Estimates from a network trained on simulations for known or invented materials.

crystal & space group & functional & static ε$_r$ \\
\hline
palladium dioxide (PdO$_2$) & R$\bar{3}$m & ML-r2SCAN and r2SCAN+rVV10 & 11.2 \\
BeCl$_{20}$Li$_{18}$ & Pc & ML-DFT (r2SCAN) & 7.6 \\
Cs$_4$GePb$_3$ & Pmmn & ML-r2SCAN and r2SCAN+rVV10 & 12.7 \\
Ag$_2$CsF$_{11}$Ir & P$\bar{3}$m1 & ML-PBEsol+U & 7.1 \\